Values estimated by a neural network for real and hypothetical materials (not simulated directly)

[ML-r2SCAN with spin–orbit coupling] Na3LaSm2S6 (Pmn21): conduction spin splitting coefficient α = 0.0583 eV Å
[ML-r2SCAN with spin–orbit coupling] BiNbO4 (Cc): conduction spin splitting coefficient α = 0.5498 eV Å
[ML-r2SCAN with spin–orbit coupling] Fr3MgI5 (Pnma): conduction spin splitting coefficient α = 0.0000 eV Å
[ML-r2SCAN with spin–orbit coupling] Rb2UBr8 (C2/m): conduction spin splitting coefficient α = 0.0000 eV Å
[ML-r2SCAN with spin–orbit coupling] Co4P2O7 (P-1): conduction spin splitting coefficient α = 0.0000 eV Å
[ML-r2SCAN with spin–orbit coupling] Na2In2B2P4O16(OH)2 (P-1): conduction spin splitting coefficient α = 0.0000 eV Å
[ML-r2SCAN with spin–orbit coupling] Cs2CdSe2 (Ibam): conduction spin splitting coefficient α = 0.0000 eV Å
[ML-r2SCAN with spin–orbit coupling] Cs2Ca6TiCdP6S22 (P-1): conduction spin splitting coefficient α = 0.0000 eV Å
[ML-r2SCAN with spin–orbit coupling] Cd2SiS4 (I-4): conduction spin splitting coefficient α = 0.0585 eV Å
[ML-r2SCAN with spin–orbit coupling] Sc2HfO4(CN2) (P-1): conduction spin splitting coefficient α = 0.0000 eV Å
[ML-r2SCAN with spin–orbit coupling] Be3SiAs2Po2 (P-4m2): conduction spin splitting coefficient α = 0.1726 eV Å
[ML-r2SCAN with spin–orbit coupling] AgSbS2 (P-1): conduction spin splitting coefficient α = 0.0000 eV Å